# Properties predicted by machine learning for possibly hypothetical materials (not simulated directly)

Sc₂₈Ti₆Co₁₉Ir₈ (Pmmm) by ML-r2SCAN meta-GGA -> G-modulus 67 GPa
Y₂Pd₄CuP₃ (P4̄m2) by ML-r2SCAN meta-GGA -> ħω_p 3.83 eV
Sc in hcp Co at 500 K by ML-r2SCAN meta-GGA -> ΔG_seg (bulk → GB) -0.73 eV
amorphous La59Hf28Y13 oxide by ML-r²SCAN with HSE06's shift (remark: a learned potential made the glass; this method failed a lab check) -> predicted band gap energy by the Tauc method 5.26 eV
AlP/In₀.₄₃₇₅Al₀.₅₆₂₅As₀.₈₁₂₅P₀.₁₈₇₅ heterojunction grown on GaAs₀.₁₈₇₅P₀.₈₁₂₅(001) by ML-HSE06+SOC (remark: this method failed a lab check) -> CBO (In₀.₄₃₇₅Al₀.₅₆₂₅As₀.₈₁₂₅P₀.₁₈₇₅ − AlP) 0.20 eV
Y₂ScIn₂ (P4/mbm), (100) face by ML-r2SCAN meta-GGA -> work function 3.60 eV
bilayer of CdTe by ML-r²SCAN+rVV10 (remark: this method failed a lab check) -> separation energy per unit area 0.273 J/m²
melt-quenched amorphous Sn₂₉.₃Zn₃.₈In₁.₇O₆₅.₁ by ML-r²SCAN+rVV10 (remark: a learned potential made the glass) -> mass density ρ_m 6.53 g/cm3
Bi(TeO₃)At (Pnma) by ML-r²SCAN+D4 -> bulk modulus B 26.8 GPa
Sc₄GeO₈ (P4̄m2) by ML-r2SCAN meta-GGA -> bulk modulus B 168 GPa
Ba₃VWO₇ (Cmce) by ML-r²SCAN+U -> ΔE_f -2.87 eV atom⁻¹
Na₂MnSn₃C₂O₁₂ (P2₁/m) by ML-r2SCAN meta-GGA -> hole eff. mass 20.9 mₑ